Q: What does ML-r²SCAN+rVV10 give for Cs2VTe2S (Ama2)?
A: The m_e* is 3.4 m₀.

Task: estimate the ML-r²SCAN, without spin-orbit coupling, over all directions result for Ag8Zn16Al7SbS32 (I-42m).
Answer: m_e* 0.47 m₀